Surrogate-model predictions (not first-principles results)

[ML-r²SCAN] crystalline Zr3TiN4/amorphous alumina, with 7 interfacial O atoms per nm² (remark: a learned potential made the glass): work of separation with slabs frozen at the interface geometry = 4.24 J/m2
[ML-r²SCAN] LaY on amorphous HfO2 with 4.5 O/nm² between them (remark: a learned potential made the glass): work of separation with slabs frozen at the interface geometry = 3.80 J/m2
[ML-r²SCAN] Hf3Ba/amorphous alumina (remark: a learned potential made the glass): work of separation with slabs frozen at the interface geometry = 2.21 J/m2
[ML-r²SCAN] NiSc/amorphous zirconia, with 2 interfacial O atoms per nm² (remark: a learned potential made the glass): work of separation with slabs frozen at the interface geometry = 4.20 J/m2
[ML-r²SCAN] largely disordered AlHf on amorphous ZrO2 (remark: a learned potential made the glass): work of separation with slabs frozen at the interface geometry = 3.65 J/m2
[ML-r²SCAN] Zr3Cu on amorphous HfSiO4 (remark: a learned potential made the glass): work of separation with slabs frozen at the interface geometry = 2.62 J/m2
[ML-r²SCAN] BeSr/amorphous alumina, with 4.5 interfacial O atoms per nm² (remark: a learned potential made the glass): work of separation with slabs frozen at the interface geometry = 2.48 J/m2
[ML-r²SCAN] RhTc/amorphous alumina (remark: a learned potential made the glass): work of separation with slabs frozen at the interface geometry = 1.65 J/m2
[ML-r²SCAN] crystalline ReZr/amorphous alumina (remark: a learned potential made the glass): work of separation with slabs frozen at the interface geometry = 3.89 J/m2
[ML-r²SCAN] crystalline MoTiN2/amorphous zirconia, with 4.5 interfacial O atoms per nm² (remark: a learned potential made the glass): work of separation with slabs frozen at the interface geometry = 4.44 J/m2
[ML-r²SCAN] W3Tl/amorphous hafnium oxide, with 2 interfacial O atoms per nm² (remark: a learned potential made the glass): work of separation with slabs frozen at the interface geometry = 1.82 J/m2
[ML-r²SCAN] BiRu/amorphous zirconia, with 7 interfacial O atoms per nm² (remark: a learned potential made the glass): work of separation with slabs frozen at the interface geometry = 1.88 J/m2
[ML-r²SCAN] Ru3Rh on amorphous Al2O3 (remark: a learned potential made the glass): work of separation with slabs frozen at the interface geometry = 1.54 J/m2
[ML-r²SCAN] Y3Ir/amorphous zirconia (remark: a learned potential made the glass): work of separation with slabs frozen at the interface geometry = 3.98 J/m2
[ML-r²SCAN] IrSb/amorphous zirconia (remark: a learned potential made the glass): work of separation with slabs frozen at the interface geometry = 0.15 J/m2
[ML-r²SCAN] V3La/amorphous hafnium oxide (remark: a learned potential made the glass): work of separation with slabs frozen at the interface geometry = 2.85 J/m2
[ML-r²SCAN] largely disordered La3Y/amorphous zirconia (remark: a learned potential made the glass): work of separation with slabs frozen at the interface geometry = 4.50 J/m2
[ML-r²SCAN] crystalline tantalum carbide/amorphous alumina, with 2 interfacial O atoms per nm² (remark: a learned potential made the glass): work of separation with slabs frozen at the interface geometry = 3.17 J/m2
[ML-r²SCAN] crystalline RuTa/amorphous silica (remark: a learned potential made the glass): work of separation with slabs frozen at the interface geometry = 2.23 J/m2
[ML-r²SCAN] Fe3Ag/amorphous silica (remark: a learned potential made the glass): work of separation with slabs frozen at the interface geometry = 0.48 J/m2
[ML-r²SCAN] crystalline RuW on amorphous HfO2 (remark: a learned potential made the glass): work of separation with slabs frozen at the interface geometry = 2.66 J/m2
[ML-r²SCAN] crystalline Ti3Nb/amorphous alumina, with 7 interfacial O atoms per nm² (remark: a learned potential made the glass): work of separation with slabs frozen at the interface geometry = 2.31 J/m2
[ML-r²SCAN] crystalline HfW on amorphous Al2O3 (remark: a learned potential made the glass): work of separation with slabs frozen at the interface geometry = 3.88 J/m2
[ML-r²SCAN] largely disordered Nb3Os/amorphous alumina (remark: a learned potential made the glass): work of separation with slabs frozen at the interface geometry = 3.23 J/m2